Formula	Space group	Case	Method	E_vac − E_VBM [eV]
O₆Sc₂SnTi	P-31c	(0001) facet	ML-r2SCAN+rVV10	5.45
Ba2Sr5P4O9	C2221	(010) surface	ML-r2SCAN+rVV10	2.55
Zn4OSe3	P-43m	(210) surface	ML-r2SCAN	5.77
BiCs₃InP	Ima2	(0 1 0) facet	ML-r2SCAN+rVV10	2.03
F₁₀Hf₂K₄O₂	C2/m	(1 3 1) facet	ML-r2SCAN+rVV10	6.16
Zn(NO2)F3	P63/m	(10-10) surface	ML-r2SCAN+rVV10	7.79
Ag₇Ba₃S₁₄ScSn₃	P3₁21	(0001) facet	ML-r2SCAN+rVV10	4.61
potassium tetrabromopalladate(II)	P4/mmm	(1 0 0) facet	ML-r2SCAN+rVV10	4.97
AlCu₃I₂Te₂	P-4m2	(1 1 1) facet	ML-r2SCAN	5.02
SrAcFeO4	I4mm	(110) surface	ML-r2SCAN+U	5.23
Al₁₁KP₇Te₆	P6₃	(11-20) facet	ML-r2SCAN+rVV10	4.93
HfInO₆Sb	P2₁/c	(1 0 -3) facet	ML-r2SCAN+U	7.17
TlBrO3	P-4m2	(001) surface	ML-r2SCAN	6.19
SrAlH5	Pnma	(001) surface	ML-r2SCAN	5.45
Mg₂O₅Y₂	P2₁/m	(1 0 -2) facet	ML-r2SCAN	5.51
PbIn2Te4	P4/nbm	(310) surface	ML-r2SCAN	5.47
Ge₂LiN₃	Pbcn	(1 1 0) facet	ML-r2SCAN	5.56
In₃N₅W	R-3	(01-12) facet	ML-r2SCAN	5.02
CsGa₁₁Sb₁₂	C2	(1 0 -1) facet	ML-r2SCAN+rVV10	4.28
actinium bromide	P6₃/m	(10-10) facet	ML-r2SCAN+rVV10	7.42
GeMgNp₂O₄S₃	P2₁	(2 1 -1) facet	ML-r2SCAN	5.10
KScO2	R-3m	(10-14) surface	ML-r2SCAN	4.04
C₂₄Co₅Fe₅N₂₄S₁₀	C2	(1 0 1) facet	ML-r2SCAN	6.05
Cu₃O₁₁Ta₃Ti	C2	(1 1 1) facet	ML-r2SCAN+U	5.94
K8OSe3	I4/mmm	(112) surface	ML-r2SCAN	2.31
AsBaNbO₆	P312	(0001) facet	ML-r2SCAN	4.45
BeO₃Zn₂	Cc	(0 1 0) facet	ML-r2SCAN+rVV10	6.32
lead tellurate	Pbcn	(1 0 0) facet	ML-r2SCAN	5.94
GeKMgNaO₄	Pca2₁	(0 1 0) facet	ML-r2SCAN+rVV10	4.55
InCl3	C2/m	(001) surface	ML-r2SCAN	8.48
MoO₄Zn₂	C2/c	(2 2 -1) facet	ML-r2SCAN+U	5.67
Ba4CrNbO8	Cmmm	(100) surface	ML-r2SCAN	2.29